Properties predicted by machine learning (not calculations):

When a cubic Yb(100)/hexagonal SrCuAs(10-10) stack is calculated with ML-r2SCAN+rVV10 with HSE06 band edges (remark: this method failed a lab check), the p-type Schottky barrier height is 0.02 eV.